Surrogate-model predictions

With ML-r2SCAN+rVV10, we obtain for P63/mmc Tl(0001) on Cmcm SrSn(001) a W_sep of 0.89 J/m2. With ML-r2SCAN+rVV10, we obtain for Ta3S2 (010) on LaMg2 (110) a W_sep of 1.58 J/m2. With ML-r2SCAN+rVV10, we obtain for the Ru (0001)–Sc-terminated ScB2 (11−21) interface (remark: this method has passed no lab check, and failed one on pairs that react) a W_sep of 3.22 J/m2. Calculations on Ca (110) on Sc2C (01-11) with ML-r2SCAN+rVV10 yield a W_sep of 1.23 J/m2. With ML-r2SCAN+rVV10, we obtain for TaO2 (110) on TiTe2 (0001) a W_sep of 0.5 J/m2. With ML-r2SCAN+rVV10, we obtain for V3Sn (110) on A15 W (110) a W_sep of 6.69 J/m2. With ML-r2SCAN+rVV10, we obtain for I4/mmm In(110) on Fd-3m C(110) (remark: this method failed a lab check: work of separation) a W_sep of 2.19 J/m2. Calculations on Sc2O2S (0001) on Cs2ZrCl6 (111) with ML-r2SCAN+rVV10 yield a W_sep of 0.34 J/m2.